Estimated by a model fitted to DFT

1. CuPd(110) bonded to CaO(001): ML-r2SCAN+rVV10 (remark: this method failed a lab check: a work of adhesion's change between two substrates) interfacial work of separation 1.11 J m-2
2. Be(0001) bonded to bixbyite-type In2O3(110): ML-r2SCAN+rVV10 (remark: this method failed a lab check: a work of adhesion's change between two substrates) interfacial work of separation 2.56 J m-2